Machine-learning estimates, not calculations

| compound | method | remark | W_sep [J/m^2] |
|---|---|---|---|
| trigonal CuScS2(11-20)/orthorhombic Zn2SnO4(001) [spinel (100)] interface | ML-estimated r2SCAN+rVV10 | - | 1.5 |
| cubic HfN(100)/cubic GaN(110) interface | ML-estimated r2SCAN+rVV10 | this method failed a lab check: work of separation | 2.7 |
| P4/mmm CuAu(110) on P-62m CaAgAs(10-10) | ML-estimated r2SCAN+rVV10 | this method failed a lab check: work of separation | 2.3 |
| Pm-3m LaAlO3(110) on Pna21 CdP2(110) | ML-estimated r2SCAN+rVV10 | - | 0.7 |
| tetragonal Ba2Nb5O9(001)/tetragonal Ga2AsP(100) [zincblende (110)] interface | ML-estimated r2SCAN+rVV10 | this method failed a lab check: work of separation | 0.9 |
| hexagonal V2AlC(0001)/cubic SrMg(100) interface | ML-estimated r2SCAN+rVV10 | - | 2.4 |
| Mg(0001) on top of CrB-structured YSi(111) | ML-estimated r2SCAN+rVV10 | this method has passed no lab check, and failed one on pairs that react | 1.4 |
| tetragonal TaTe4(100)/AlB2-type ThNi2(0001) interface | ML-estimated r2SCAN+rVV10 | - | 1.8 |
| bcc W(110)/A15 Cr3Si(110) interface | ML-estimated r2SCAN+rVV10 | - | 6.5 |
| tetragonal HfH2(101)/tetragonal CuMnAs(001) interface | ML-estimated r2SCAN+rVV10 | - | 2.6 |
| scheelite-type HfGeO4(001)/cubic SiC2N4(100) interface | ML-estimated r2SCAN+rVV10 | - | 1.2 |
| I4/mcm Ta2Ni(110) on R-3m Sb(0001) | ML-estimated r2SCAN+rVV10 | - | 3.1 |
| C49 ZrSi2(001)/β′-NbRu(101) interface | ML-estimated r2SCAN+rVV10 | - | 4.1 |
| Fd-3m Bi2Ru2O7(100) on R-3m RbDyO2(10-14) | ML-estimated r2SCAN+rVV10 | this method failed a lab check: work of separation | 1.3 |
| chalcopyrite MgGeP2(001)/orthorhombic OsP2(101) interface | ML-estimated r2SCAN+rVV10 | - | 2.3 |
| PbFCl-type LaSF(101)/tetragonal AlInAs2(100) [zincblende (110)] interface | ML-estimated r2SCAN+rVV10 | - | 1 |